Estimates for ideal, clean interfaces

surrogate r2SCAN+rVV10 gives Fm-3m Pt(100) on I-42m Cu2CdSiTe4(110) (remark: this method failed a lab check: work of separation) an ideal work of separation (W$_{sep}$) of 2.4 J m⁻².